Estimates, from a fitted model

# ML-estimated index of refraction; ML-estimated bandgap [eV]; ML-estimated volume per atom [Å³]; ML-estimated formation energy [eV atom⁻¹]; ML-estimated shear modulus [GPa]
K7La3ICl15: 1.66, 5.83, 30, -2.4, 10
antimony(V) fluoride: 1.38, 6.38, 15.1, -2.3, 14
lanthanum gallium garnet: 1.94, 4.25, 13.3, -2.9, 59
NaGaSe2: 2.37, 2.93, 24, -1.0, 14
Zn9Sb8F10O16: 1.92, 3.78, 13.8, -1.9, 32
TiFe0.004B1.996O5: 1.98, 3.38, 9.6, -2.9, 90
NaNiCl3(H2O)2: 1.62, 4.02, 13.8, -1.2, 13
SrNaNdGe3O9: 1.76, 4.67, 14.2, -2.6, 40
Fe2NiCl8: 2.05, 2.15, 23, -1.0, 12
ScInO3: 2.02, 4.06, 12.5, -2.9, 74
AgNdO2 (I41/amd, tetragonal): 2.13, 3.41, 18.2, -2.4, 28
Na2Mg2(SO4)3 (P213): 1.54, 7.79, 11.6, -2.2, 37
Ba4WBr2N4: 2.17, 2.68, 25, -1.5, 18
Rb2TiTlF7: 1.54, 4.26, 18.1, -3.1, 12
Rb2Sr2Te3O12: 1.81, 3.25, 15.3, -1.9, 47
MgTiS3: 3.08, 1.32, 18.9, -1.5, 35
GeH8N2Cl6 (P-3m1, trigonal): 1.65, 4.77, 14.7, -0.75, 7.3
RbSi2BO6: 1.57, 7.39, 12.9, -2.9, 51
F3LiMg: 1.39, 11.84, 9.8, -3.6, 52
MnH4NCl3: 1.66, 4.90, 14.9, -0.9, 10
CrNiCO5: 2.07, 2.41, 9.9, -1.7, 60
H8Mg2N2O12Se3: 1.66, 5.11, 10.6, -1.2, 21
CaFe2Ge2O8: 1.92, 2.48, 12.5, -2.1, 45
Mg0.38Zn0.62S: 2.16, 4.12, 21, -1.3, 26